Estimated by a model fitted to DFT

At the ML-estimated r2SCAN level, Hf interstitial migration in rutile TiO2 in P4_2/mnm (charge state +2) shows a migration barrier of 1.82 eV.